Task: estimate the ML-r2SCAN+rVV10 result for As28Te22Se50 glass (at.%) (remark: a learned potential made the glass).
Answer: per-atom formation energy 0.02 eV/atom

Q: What does ML-r²SCAN give for Fe87Ta6B7 glass (at.%) (remark: a learned potential made the glass)?
A: The per-atom formation energy is 0.11 eV/atom.

Task: estimate the ML-HSE06+SOC result for In0.25Ga0.75Sb/In0.5Al0.5As on InAs0.625P0.375(001) (remark: this method failed a lab check).
Answer: valence band offset (first layer relative to the second layer) 1.00 eV

Q: What does ML-r²SCAN give for CoPd2Pt5 [#69]?
A: The predicted bandgap is 0.00 eV.

Task: estimate the ML-r2SCAN with HSE06 band edges result for the Rh3Se8/3C-SiC(110) interface (remark: this method failed a lab check).
Answer: Schottky barrier Φn 0.31 eV

Q: What does ML-r²SCAN give for the (110) surface of Ca12Nd4O15 [Im-3m]?
A: The E_surf is 0.84 J/m2.

Task: estimate the ML-r2SCAN+U and HSE06 result for NiHf2O5 [#14].
Answer: ε(0) 17.0

Q: What does ML-r²SCAN give for the (210) face of PdCuNb3 [#62]?
A: The work function is 4.36 eV.